formula, theory, electron barrier [eV]
Sn(100) on NaTaO3(001) (orthorhombic perovskite structure), ML-r²SCAN+rVV10 with HSE06 band edges, 0.1
Ni(001) on Li3PO4(010), ML-r²SCAN+rVV10 with HSE06 band edges, 4.1
RuAl(110) on ZnAl2O4(001), ML-r²SCAN+rVV10 with HSE06 band edges, 2.5
CuZn(110) on Al2O3(0001) (corundum structure), ML-r²SCAN+rVV10 with HSE06 band edges, 5.0
Rh(001) on corundum-structured In2O3(11−20), ML-r²SCAN+rVV10 with HSE06 band edges, -0.2
Ti(0001) on BaO-ended BaTiO3(001), ML-r²SCAN+rVV10 with HSE06 band edges, 0.0
Sb(0001) on CaF2(111), ML-r²SCAN+rVV10 with HSE06 band edges, 4.3
Nb(110) on Li3PO4(110), ML-r²SCAN+rVV10 with HSE06 band edges, 3.6
Ir(001) on YPO4(100), ML-r²SCAN+rVV10 with HSE06 band edges, 4.3
Pt3Sn(111) on YPO4(100), ML-r²SCAN+rVV10 with HSE06 band edges, 4.2
Tl(0001) on Sc2Si2O7(110), ML-r²SCAN+rVV10 with HSE06 band edges, 1.5
K(110) on HfSiO4(101), ML-r²SCAN+rVV10 with HSE06 band edges, 2.3
Ta(110) on ZnWO4(010), ML-r²SCAN+rVV10 with HSE06 band edges, 0.4
Cu(001) on SnO2(101) (rutile structure), ML-r²SCAN+rVV10 with HSE06 band edges, 0.0
CuAu(101) on LaScO3(010), ML-r²SCAN+rVV10 with HSE06 band edges, 3.6
Cu(001) on YF3(001), ML-r²SCAN+rVV10 with HSE06 band edges, 4.2
CuZn(110) on α-silicon nitride-structured Si3N4(0001), ML-r²SCAN+rVV10 with HSE06 band edges, 4.0
Co(0001) on BeAl2O4(100), ML-r²SCAN+rVV10 with HSE06 band edges, 5.1
Bi(0001) on CaCO3(10−14) (calcite structure), ML-r²SCAN+rVV10 with HSE06 band edges, 3.7
Ir(001) on KCl(001) (rock salt structure), ML-r²SCAN+rVV10 with HSE06 band edges, 3.2
Ir(111) on Si2N2O(110) (sinoite structure), ML-r²SCAN+rVV10 with HSE06 band edges, 4.6
Rh(111) on B2O3(01−11) (trigonal boria structure), ML-r²SCAN+rVV10 with HSE06 band edges, 3.6
Ca(001) on MgTiO3(10−14), ML-r²SCAN+rVV10 with HSE06 band edges, 0.6
Sb(0001) on KCl(110), ML-r²SCAN+rVV10 with HSE06 band edges, 3.5
Al3Sc(111) on KBr(001) (rock salt structure), ML-r²SCAN+rVV10 with HSE06 band edges, 2.3
Zn(0001) on tetragonal zirconia-structured HfO2(101), ML-r²SCAN+rVV10 with HSE06 band edges, 2.0
Bi(0001) on LiGaO2(100) (β-NaFeO2 structure), ML-r²SCAN+rVV10 with HSE06 band edges, 1.8
TiAl(101) on CaMoO4(112), ML-r²SCAN+rVV10 with HSE06 band edges, 0.5
Ni(001) on PbWO4(101), ML-r²SCAN+rVV10 with HSE06 band edges, 1.9
Sc(0001) on CdF2(111), ML-r²SCAN+rVV10 with HSE06 band edges, 0.1
Sn(100) on CuAlO2(01−12), ML-r²SCAN+rVV10 with HSE06 band edges, 1.6
Sb(0001) on YAlO3(100) (orthorhombic perovskite structure), ML-r²SCAN+rVV10 with HSE06 band edges, 3.8